Estimates, from a fitted model

# ML-estimated static dielectric constant; ML-estimated Debye characteristic temperature [K]
iodine(III) fluoride (P21/c) = 5.1 170
NaLa0.1Ti2Bi0.9O6 = 190 450
FeY2Te4 = 19 200
AsNH2 = 6.0 230
Ba2HoTa0.05Nb0.95Ce0.018O6.04 = 40 430
SmSi3PO9 = 6.8 500
Ti0.25Zr0.2125Mn0.0375Hf0.25Sn0.25O2 = 29 500
Na7Mn9NbZnO25 = 12 460
DyZrTaO6 = 25 460
elemental fluorine = 2.8 160
CaIF = 8 210
V3HN6 = 17 510
Sr3GdTa3O12 = 29 410
BaHf(GeS3)3 = 11 250
Ca0.58Sr0.42MnO3 = 37 580
Ti2In4S3O7 = 31 380